About these data: all values are estimated by a machine-learned model of the named method and are neither calculated nor measured. Some random noise has been added.

For a single Mg atom replacing Te and substitutional H on the Mo site on neighbouring sites in monolayer MoTe2, the ML-HSE06 pair binding strength (energy by which the neutral pair lies below its separate neutral constituents) is 2.3 eV.
Q: What is the ML-HSE06 defect-defect binding energy for the Bi_Al substitutional defect and the N vacancy in adjacent positions in the AlN (P63mc) lattice (remark: all defects neutral)? A: about 3.5 eV.
Based on ML-HSE06, the neutral-state binding energy for interstitial Li with the Zn-on-Ga substitution as its nearest neighbour in zinc-blende GaAs is estimated at 1.72 eV.
With exchange and correlation described by ML-HSE06, the association energy (energy released on pairing, with all species neutral) for a defect pair in ZnO with an extra Mo atom between lattice sites next to a vacancy left by a missing Zn atom is 7.73 eV.
Checked the ML-HSE06 defect binding energy (pair and separate parts all uncharged, positive means bound) for a single Te atom replacing O next to the P_O substitutional defect in rutile GeO2 and got 1.10 eV.
We report the ML-HSE06 association energy (energy released on pairing, with all species neutral) for the first-neighbour pair formed by the Cr-on-Sn substitution and substitutional F on the O site in SnO2 (P42/mnm) as about 2.3 eV.
The ML-HSE06 result for the neutral-state binding energy of the nearest-neighbour configuration of an adsorbed Mo atom and O at a site normally held by S in monolayer WS2 is 1.0 eV.
ML-HSE06 defect-pair binding energy (all species neutral, positive for attraction) for the nearest-neighbour pair of Re at a site normally held by Hf and a vacant Hf site in HfO2 (Pca21): 2.87 eV.
Within ML-HSE06, the defect-defect binding energy for a defect pair in BeO with the Mo interstitial next to N at an interstitial site (remark: all defects neutral) comes to about 6.0 eV.
Turning to substitutional Se on the O site as a nearest neighbour of the Pt interstitial in rutile TiO2 (remark: all defects neutral), the ML-HSE06 defect-pair binding energy amounts to 1.2 eV.
Going by ML-HSE06, the neutral-pair binding energy for a single Ba atom replacing Zn immediately neighbouring the Ta_i defect in zinc-blende ZnSe should be 0.6 eV.
The ML-HSE06 functional places the neutral-pair binding energy (positive when the pair is more stable than its separate neutral parts) for a complex of the O vacancy and one Ta atom in place of a host Hf atom at nearest-neighbour separation in hafnon, HfSiO4 at about 0.7 eV.
Evaluating the association energy (energy released on pairing, with all species neutral) for the first-neighbour pair formed by the Pt-on-Al substitution and interstitial vanadium in wurtzite AlN with ML-HSE06 gives 4.3 eV.
ML-HSE06 puts the neutral complex binding energy for Ge substituting for W as a nearest neighbour of substitutional Si on the S site in monolayer WS2 at about 1.76 eV.
The neutral-pair binding energy that ML-HSE06 assigns to C at a site normally held by Te paired with As substituting for Zn at nearest-neighbour distance in ZnTe (F-43m) is about 2.5 eV.
